# Estimates from a network trained on simulations for known or invented materials (not first-principles results)

| crystal | space group | functional | remark | result |
|---|---|---|---|---|
| Sc6MnNb2GaFe3Ag3 | P-1 | ML-r2SCAN meta-GGA | - | shear modulus 38.8 GPa |
| La3As2Cl2 | R-3m | ML-r2SCAN+D4 | - | predicted band gap 0.00 eV |
| Ir(111)/single-layer BiOBr contact | - | ML-r2SCAN+rVV10 with HSE06 band edges | this method failed a lab check | electron barrier 0.02 eV |
| monolayer GeSe on ZrN(100) | - | ML-r2SCAN+rVV10 with HSE06 band edges | this method failed a lab check | electron barrier 0.27 eV |
| LaGe contact to ZnO(0001) | - | ML-r2SCAN with HSE06 band edges | this method failed a lab check | electron barrier -0.62 eV |
| ordered Zr0.25Ti0.75As (11-20) | P3m1 | ML-DFT (PBEsol) | - | work function 4.15 eV |
| Mg4PtSn | P-4n2 | ML-r2SCAN meta-GGA | - | shear modulus 23.2 GPa |
| Si31As5Se64 glass | - | ML-r2SCAN meta-GGA | a learned potential made the glass | static dielectric constant 6.08 |